Properties predicted by machine learning (not calculations):

Ag4O4SeTe (space group P213, #198) was studied in ML-r²SCAN, where its largest longitudinal piezoelectric voltage constant equals 13 mV m/N.
Ca2Lu3N4 (space group R-3m, #166) was studied in ML-r²SCAN, where its magnetic moment equals 0.00 Bohr magnetons per atom.
Within ML-r²SCAN, GaNiPt2 (space group I4/mmm, #139) is found to have an absorption cross section per particle volume (C_abs/V) for a small sphere immersed in water, 400 to 700 nm of 13 μm²/μm³.
Within ML-r²SCAN+rVV10, Cs6MnTe4 (space group P63mc, #186) (at T = 300 K) is found to have a percentage contribution of tunneling to thermal conductivity of 21.
Within ML-r²SCAN+rVV10, Ge3Na2Se4Te3 (space group C2, #5) is found to have a first-moment Debye temperature of 256 K.
Within ML-r²SCAN, BaCoIn (space group C2/m, #12) is found to have a bulk resistivity times mean free path along the axis where the product is largest of 74 ×10⁻¹⁶ Ω m².
Pt5Ti4Zn (space group P4/mmm, #123) was studied in ML-r²SCAN, where its reflectivity for light of wavelength 633 nm equals 60 %.
AlCuFe2Si2 (space group R3m, #160) was studied in ML-r²SCAN, where its largest site-resolved magnetic moment equals 1.5 μ_B.
Cu3NiIn (space group Imma) was studied in ML-r²SCAN, where its reflectivity for light of wavelength 450 nm equals 56 %.
Within ML-r²SCAN, the (010) surface of Li2RuO3 (space group C2/c) is found to have an estimated Eg(surface) of 0.3 eV.
Within ML-PBEsol, B2LuOs2 (space group Fddd, #70) is found to have a DOS at EF of 0.34 per eV per atom.
Within ML-r²SCAN+rVV10 shifted to the HSE06 gap, Rb12Sn10I3Br9F20 (space group P63/mcm) is found to have a threshold energy for direct absorption of 10 per micrometer of 3.7 eV.
Within ML-r²SCAN+rVV10, Ac14Te13S8 (space group R-3) is found to have an effective mass of holes in the a–b plane of 1.4 m_e.
Within ML-r²SCAN, Ga3InTa2 (space group P63/mmc, #194) is found to have a smallest eigenvalue of the unscreened plasma frequency tensor of 3.2 eV.
Within ML-r²SCAN, CuGe2Mg2 (space group C2/m, #12) is found to have a reflectivity for light of wavelength 650 nm of 49 %.
Within ML-r²SCAN, O6SbScZn2 (space group R3, #146) is found to have a polaron effective mass m*p (electron) of 0.5 m_e.